Machine-learning estimates, not calculations

NaRhO2 (0001) [R-3m]/Si (110) [Fd-3m] junction by surrogate r2SCAN+rVV10 => work of separation 0.92 J/m²
MnPt (001) [P4/mmm]/PaAs (100) [Fm-3m] junction by surrogate r2SCAN+rVV10 => work of separation 3.64 J/m²